Na3MnPdO6 in C2 by ML-r2SCAN => P(E<sub>F</sub>) 98 %